Zr6MnSi2 (P-62m) was studied in ML-DFT-r2SCAN, where its mean linear thermal expansion at 300 K equals 8.4 ppm/K.

Within ML-DFT-r2SCAN, YRuIr (Pnma) is found to have a resistivity at 300 K of 71 μΩ cm.

Within ML-r²SCAN+rVV10, Cu5Al2Te7(110) (Pm-3m) is found to have a surface energy of 0.47 J/m².

Ga2AlSe3(0001) (P-31m) was studied in ML-r²SCAN+rVV10, where its ionization potential equals 5.76 eV.

Within ML-DFT-HSE06, Rb4MoS5 (P21) is found to have an energy of formation of -1.00 eV per atom.

monolayer SnS on Pd(110) was studied in ML-r²SCAN+rVV10, where its unrelaxed work of separation equals 3.01 J/m².

O on the Sb site in Ba3(BO3)Sb (P63/mmc) was studied in ML-DFT-HSE06 (remark: further charges may be stable), where its transition level above valence band (+1/0) equals 1.27 eV.

Within ML-DFT-PBEsol, Y3Nb6Sb2C7 (Cm) is found to have a resistivity at 300 K of 59 μΩ cm.

Within an ML model of the study of a defect (r²SCAN, against HSE06's band edges), F in an interstitial position in wurtzite-stannite Cu2CdSiSe4 (remark: further charges may be stable) is found to have a defect's formation energy in mid-gap, under the growth that favours it of 1.40 eV.

amorphous Al57Ca21Y16Co6 oxide was studied in ML-r²SCAN+rVV10 (remark: a learned potential made the glass), where its density equals 3.52 g/cm³.

Within ML-DFT-r2SCAN, Sc3FeBiS7 (P63) is found to have a bulk modulus of 63 GPa.

the interface of In0.5625Al0.1875Ga0.25As0.5P0.5 with In0.6875Al0.3125As0.625P0.375, (001) orientation, at the in-plane lattice constant of InP was studied in ML-HSE06 with spin–orbit coupling (remark: this method failed a lab check), where its electron barrier from the first layer into the second equals 0.05 eV.

the VS2–1L-WSe2 interface was studied in ML-r²SCAN+rVV10, where its unrelaxed work of separation equals 0.35 J/m².

Within ML-DFT-r2SCAN, ScVWO7 (R-3m) is found to have an electronic permittivity by r2SCAN of 3.68.

K2Hf(CN)4Cl2 (C2/c) was studied in ML-DFT-r2SCAN, where its hole mass equals 5.8 m_e.

MgSn3O4(120) (Pmn21) was studied in ML-DFT-r2SCAN, where its surface energy equals 0.40 J/m².

Within ML-r²SCAN with hybrid band edges, a Si0.7Zr0.3O2/Ge stack (remark: a learned potential made the glass; this method failed a lab check) is found to have an electron barrier of 3.67 eV.

Within ML-r²SCAN+D3, MoSiTe3 (R-3) is found to have a shear modulus of 16.2 GPa.

Within ML-r²SCAN+rVV10 with HSE06 band edges, the Ta (110)–1L-Bi2Se3 interface (remark: this method failed a lab check) is found to have an electron barrier of -0.37 eV.

Within ML-r²SCAN+U, Cu2ScO2(BO3) (P21/c) is found to have a shear modulus of 59 GPa.

B in an interstitial position in C10H18N2O3 (P21) was studied in an ML model of the study of a defect (r²SCAN, against HSE06's band edges) (remark: further charges may be stable), where its defect's formation energy in mid-gap, under the growth that favours it equals 4.56 eV.

Within ML-r²SCAN and r²SCAN+rVV10, Sr16Ca4Te15S5 (Cmm2) is found to have a static permittivity of 11.3.

Within ML-DFT-r2SCAN, the (10-1) surface of Al3Se5 (P21) is found to have a surface energy of 0.28 J/m².

SrNi4Sn12 (Amm2) was studied in ML-DFT-r2SCAN, where its plasma frequency equals 3.89 eV.

Within ML-DFT-r2SCAN, Ti2GeN (P63/mmc) (remark: without LO-TO splitting) is found to have a top optical phonon of 573 cm⁻¹.

CaMg2Mn2(WN2)5 (P-1) was studied in ML-DFT-HSE06, where its estimated band gap equals 1.31 eV.

Within ML-DFT-PBEsol, Pd4Ga2Ge5 (R-3m) is found to have a shear modulus of 22.4 GPa.

Mg3BeS4 (P4/nmm) (temperature: 300) was studied in ML-r²SCAN+rVV10, where its mean lattice thermal conductivity with one isotope of each element at 300 K by the Boltzmann equation in r2SCAN equals 9.2 W/(m K).

Within ML-DFT-r2SCAN, LiTi(HF2)F4 (P-1) is found to have a bulk modulus of 19.2 GPa.

amorphous SiO2/HfO2 with an oxide layer of 75% Be and 25% Ra was studied in ML-DFT-r2SCAN (remark: a learned potential made the glass; this method failed a lab check; the HfO2 is largely crystalline), where its threshold shift equals -0.353 V.

CsReF8 (P4/nmm) was studied in ML-DFT-r2SCAN (remark: without LO-TO splitting), where its top optical phonon equals 741 cm⁻¹.

Within ML-r²SCAN, quasi-harmonic to first order, Tl7Bi2Pd4Au8 (Ama2) is found to have a mean linear thermal expansion at 300 K by r2SCAN of 20.5 10⁻⁶/K.